{"formula": "amorphous As50Ge6Te38S6", "xc": "ML-r²SCAN+D3", "remark": "a learned potential made the glass", "predicted band gap excluding tail states [eV]": 1.13}
{"formula": "glassy Y0.55Ga0.45O1.11N0.26", "xc": "ML-HSE06 hybrid DFT", "remark": "a learned potential made the glass", "predicted gap with tail states [eV]": 3.73}
{"formula": "glassy Ta0.5Si0.33La0.17O1.769N0.264", "xc": "ML-HSE06 hybrid DFT", "remark": "a learned potential made the glass", "predicted gap with tail states [eV]": 4.12}
{"formula": "amorphous Si27Se50S23", "xc": "ML-r²SCAN+D3", "remark": "a learned potential made the glass", "predicted band gap excluding tail states [eV]": 2.42}
{"formula": "amorphous Ge43As16Ga9Se32", "xc": "ML-HSE06 hybrid DFT", "remark": "a learned potential made the glass", "predicted band gap excluding tail states [eV]": 1.68}
{"formula": "glassy As13Ga4Se68Te15", "xc": "ML-r²SCAN+D3", "remark": "a learned potential made the glass", "predicted band gap excluding tail states [eV]": 1.29}
{"formula": "amorphous As11Ge3Te86", "xc": "ML-HSE06 hybrid DFT", "remark": "a learned potential made the glass", "predicted band gap excluding tail states [eV]": 1.16}
{"formula": "glassy As32Ga15S34Te19", "xc": "ML-r²SCAN+D3", "remark": "a learned potential made the glass", "predicted band gap excluding tail states [eV]": 1.36}
{"formula": "glassy 65Ta2O5–35Ga2O3 (mol%)", "xc": "ML-r2SCAN meta-GGA", "remark": "a learned potential made the glass", "predicted gap with tail states [eV]": 3.69}
{"formula": "glassy V9Sb22Se47S22", "xc": "ML-r²SCAN+D3", "remark": "a learned potential made the glass", "predicted band gap excluding tail states [eV]": 1.16}
{"formula": "amorphous Si69Ti31 oxide", "xc": "ML-r2SCAN meta-GGA", "remark": "a learned potential made the glass", "predicted gap with tail states [eV]": 3.50}
{"formula": "glassy Si0.57Ta0.34Al0.09O1.062N0.708", "xc": "ML-r2SCAN meta-GGA", "remark": "a learned potential made the glass", "predicted gap with tail states [eV]": 2.43}
{"formula": "glassy Si0.52Y0.41La0.07O1.346N0.276", "xc": "ML-r2SCAN meta-GGA", "remark": "a learned potential made the glass", "predicted gap with tail states [eV]": 3.74}
{"formula": "amorphous As47Al44Mg9 oxynitride with 40% N", "xc": "ML-HSE06 hybrid DFT", "remark": "a learned potential made the glass", "predicted gap with tail states [eV]": 3.52}
{"formula": "glassy 51.9SiO2–19.3Sc2O3–15.6Ta2O5–13.3Y2O3 (mol%)", "xc": "ML-r2SCAN meta-GGA", "remark": "a learned potential made the glass", "predicted gap with tail states [eV]": 4.11}
{"formula": "amorphous Si93Mg7 oxynitride with 16% N", "xc": "ML-r2SCAN meta-GGA", "remark": "a learned potential made the glass", "predicted gap with tail states [eV]": 4.00}
{"formula": "glassy Ge12As11Se77", "xc": "ML-r²SCAN+D3", "remark": "a learned potential made the glass", "predicted band gap excluding tail states [eV]": 1.72}
{"formula": "glassy Te17Si5S78", "xc": "ML-r²SCAN+D3", "remark": "a learned potential made the glass", "predicted band gap excluding tail states [eV]": 1.70}
{"formula": "glassy 42.1Al2O3–49.6SiO2–8.3La2O3 (mol%)", "xc": "ML-HSE06 hybrid DFT", "remark": "a learned potential made the glass", "predicted gap with tail states [eV]": 5.53}
{"formula": "glassy Se7Ge9Te84", "xc": "ML-HSE06 hybrid DFT", "remark": "a learned potential made the glass", "predicted band gap excluding tail states [eV]": 1.21}
{"formula": "amorphous Ga7As4Se74S15", "xc": "ML-r²SCAN+D3", "remark": "a learned potential made the glass", "predicted band gap excluding tail states [eV]": 1.49}
{"formula": "glassy 87.5SiO2–4.2La2O3–8.3TiO2 (mol%)", "xc": "ML-HSE06 hybrid DFT", "remark": "a learned potential made the glass", "predicted gap with tail states [eV]": 5.16}
{"formula": "glassy 50.4Y2O3–49.6SiO2 (mol%)", "xc": "ML-HSE06 hybrid DFT", "remark": "a learned potential made the glass", "predicted gap with tail states [eV]": 5.43}
{"formula": "glassy 20.3Al2O3–39.2SiO2–19.6Ta2O5–21TiO2 (mol%)", "xc": "ML-HSE06 hybrid DFT", "remark": "a learned potential made the glass", "predicted gap with tail states [eV]": 4.50}